Estimates, from a fitted model

For each compound: ML-estimated thermal expansion coefficient [10⁻⁶/K]; ML-estimated formation enthalpy [eV/atom]; ML-estimated melting point T_m [kelvins]
B2GdNi3 10.2, -0.49, 1737
K6AlP3 30.7, -0.58, 1047
LaP2Ga 10.6, -1.07, 1641
Rh5NiMg2B2 11.2, -0.47, 1663
ScSrNaO3 13.3, -3.16, 2016
Ta2MgSr3O9 8.7, -3.34, 2337
MnFe3(P2O7)2 8.1, -2.27, 1280
Pt0.7Rh0.3 9.0, 0.02, 1914